Learned estimates of DFT results for known or invented materials.

compound	symmetry	theory	ordinary-ray index of refraction at a wavelength of 589 nm
Ca4Ta2O9	P-3c1	ML-r2SCAN shifted to the HSE06 gap	1.94
Ba2CaLa2O6	I4/mmm	ML-r2SCAN shifted to the HSE06 gap	1.97